Surrogate-model predictions

1. baddeleyite (ZrO$_2$), Nb$_\text{Zr}$–C$_\text{i}$ center: surrogate HSE06 (remark: shallow levels aren't counted) (-/+) transition level below the conduction band 1.97 eV